Surrogate-model predictions

zincblende ZnSe (F-43m), nearest-neighbor W_{Zn}–Sr_{Zn} pair; ML-predicted HSE06; binding energy for Sr_{Zn}^0 + W_{Zn}^- ⇌ (Sr_{Zn}-W_{Zn})^- (energy cost of separating the pair): 0.07 eV